Read every value below as a machine-learned estimate of what the stated method would give, not as a calculation or measurement. Some random noise has been added.

ML-HSE06 puts the binding energy Eb (energy released on pairing) for neutral pair from neutral constituents for boron on the silicon site next to a sulfur interstitial defect in hafnon (HfSiO₄) at about 2.7 eV.
With ML-HSE06, the binding energy of the complex for neutral defects (> 0 is attractive) for the vacancy–scandium complex (V_O–Sc_La) in hexagonal La2O3 (#164) is about 0.60 eV.
Note that the ML-HSE06 association energy (neutral defects, positive if bound) for bismuth replacing selenium complexed with nitrogen replacing selenium (BiSe–NSe) in 2H-WSe2 is 0.51 eV.
Evaluating the binding energy for neutral defects (positive if bound) for interstitial Cr next to interstitial Mn in 4H-SiC (P63mc) with ML-HSE06 gives 1.9 eV.
The value we adopt for the ML-HSE06 pair dissociation energy (energy needed to split the neutral pair into isolated neutral defects) of the 1NN complex of a single O atom replacing S with an adsorbed O atom in 1L molybdenum disulfide is 0.86 eV.
The table lists the ML-HSE06 binding energy of the complex (isolated defects minus complex) for neutral pair from neutral constituents for a pair made of substitutional Be and a Pd interstitial defect in C (Fd-3m) as 9.05 eV.
[ML-HSE06] The binding energy E_b (positive = bound) for neutral defects for a nearest-neighbor F_i–Cr_i pair in cuprite (cuprous oxide) is 2.64 eV.
When 1L tungsten disulfide with Cd at a site normally held by W sitting right next to an extra W atom on the monolayer is treated with ML-HSE06, the pair dissociation energy (energy needed to split the neutral pair into isolated neutral defects) is 6.0 eV.
This section concerns the complex formed by oxygen-site arsenic and zinc at an interstitial site in anatase titanium dioxide (I4_1/amd, #141), whose association energy (isolated defects minus complex) for neutral pair from neutral constituents in ML-HSE06 is 1.8 eV.
Within ML-HSE06, the complex binding energy (isolated defects minus complex) for neutral pair from neutral constituents for the complex formed by the Au interstitial and the Ta interstitial in α-tin monoxide (#129) comes to 0.5 eV.
Turning to the Li_Zn-Al_i associate in zinc selenide ZnSe, the ML-HSE06 binding energy of the complex (energy released on pairing) for neutral pair from neutral constituents amounts to 3.16 eV.
For an interstitial molybdenum atom next to antimony on the tellurium site in cubic ZnTe (F-43m, No. 216), the binding energy (positive if they attract) (between neutral defects) at the ML-HSE06 level of theory is 2.05 eV.
